Neural-network predictions for possibly hypothetical materials (not simulated directly)

ML-r2SCAN+rVV10 run on Cu2HgSiTe4(101) (I-42m, no. 121), from the bulk band edges finished: ionization energy = 4.65 eV